Learned estimates of DFT results for real and hypothetical materials (not first-principles results).

We ran ML-r²SCAN+rVV10 and r²SCAN on Sc7CoI12 (space group R-3) and found that its highest polar longitudinal frequency is 288 cm-1.